To the reader: each result here is what a machine-learned model estimates the named functional would give, not a calculation or measurement. Some random noise has been added.

If you need the interstitial trapping energy (energy before capture minus energy after, neutral charge states throughout) for the chromium interstitial attached to a complex of one vacancy and one C on adjoining lattice sites in germanium, estimated HSE gives about 4.5 eV.
For Hf on Mo's site next to interstitial Zr in 2H-MoS2 (P63/mmc), the binding energy (neutral pair from neutral constituents, > 0 is attractive) expected from estimated HSE is about 1.95 eV.
Here the relaxed work of adhesion for the Ru(0001)/RuO2(110) junction incorporating phosphorus at a dose of 1.0e15 cm^-2 (remark: not checked against measurements) is given by estimated r²SCAN as 1.88 J/m2.
Density functional theory with estimated HSE puts the pairing energy (energy released on pairing) for neutral defects for a pair made of S at an interstitial site and Fe at an interstitial site in 2H-aluminum nitride at about 3.4 eV.
Checked the estimated r²SCAN segregation energy per dopant atom for a single carbon interstitial at an interface site in the ZrMo2 (relaxed from COD 1522745)/Si(111) stack (remark: an idealized interface) and got -3.2 eV.
